ML estimates for real and hypothetical materials (not calculations):

ML-r2SCAN+rVV10 gives HfS2(0001) (P-3m1) on top of SrIn2O4(001) (Pnma) (remark: this method failed a lab check) a work of separation of 0.5 J/m^2.